{"compound": "SnPtO4", "space_group": "P2/c", "system": "at a temperature of 300 K", "method": "ML-DFT-r2SCAN", "lattice thermal conductivity [W/(m K)]": 29.4}
{"compound": "C7H10CoN2O11", "space_group": "Pmm2", "system": "at a temperature of 300 K", "method": "ML-r²SCAN+U", "lattice thermal conductivity [W/(m K)]": 2.15}
{"compound": "Sr3Ga6AuO13", "space_group": "P21/c", "system": "at 300 K", "method": "ML-DFT-r2SCAN", "lattice thermal conductivity [W/(m K)]": 1.45}
{"compound": "Sc4Sr9Ba3Te16F4", "space_group": "P422", "system": "at a temperature of 300 K", "method": "ML-DFT-r2SCAN", "lattice thermal conductivity [W/(m K)]": 1.01}
{"compound": "CdI2S4", "space_group": "R-3m", "system": "at 300 K", "method": "ML-r²SCAN+rVV10", "lattice thermal conductivity [W/(m K)]": 1.24}
{"compound": "CuMn5O12", "space_group": "C2/m", "system": "at a temperature of 300 K", "method": "ML-r²SCAN+U+rVV10", "lattice thermal conductivity [W/(m K)]": 61}
{"compound": "diiron trisulfide (Fe2S3)", "space_group": "Pmma", "system": "at a temperature of 300 K", "method": "ML-DFT-r2SCAN", "lattice thermal conductivity [W/(m K)]": 6.0}
{"compound": "CN", "space_group": "F-43m", "system": "at 300 K", "method": "ML-DFT-r2SCAN", "lattice thermal conductivity [W/(m K)]": 210}
{"compound": "SnInNaF6", "space_group": "P4_2nm", "system": "at a temperature of 300 K", "method": "ML-DFT-r2SCAN", "lattice thermal conductivity [W/(m K)]": 1.12}
{"compound": "SmGa3B4O12", "space_group": "P2", "system": "at a temperature of 300 K", "method": "ML-DFT-r2SCAN", "lattice thermal conductivity [W/(m K)]": 4.8}
{"compound": "InCsSb3As", "space_group": "Cmc2_1", "system": "at a temperature of 300 K", "method": "ML-r²SCAN+rVV10", "lattice thermal conductivity [W/(m K)]": 1.18}
{"compound": "Ba3AsP", "space_group": "P2_1/c", "system": "at a temperature of 300 K", "method": "ML-r²SCAN+rVV10", "lattice thermal conductivity [W/(m K)]": 0.84}
{"compound": "barium metaphosphate (BaP2O6)", "space_group": "P-31m", "system": "at a temperature of 300 K", "method": "ML-DFT-r2SCAN", "lattice thermal conductivity [W/(m K)]": 10.3}
{"compound": "La6BrClO8", "space_group": "Pca2_1", "system": "at a temperature of 300 K", "method": "ML-DFT-r2SCAN", "lattice thermal conductivity [W/(m K)]": 1.86}
{"compound": "RbNa6(BO3)2F", "space_group": "Pnma", "system": "at 300 K", "method": "ML-DFT-r2SCAN", "lattice thermal conductivity [W/(m K)]": 1.29}
{"compound": "La2RaSiS6", "space_group": "P1", "system": "at a temperature of 300 K", "method": "ML-DFT-r2SCAN", "lattice thermal conductivity [W/(m K)]": 1.21}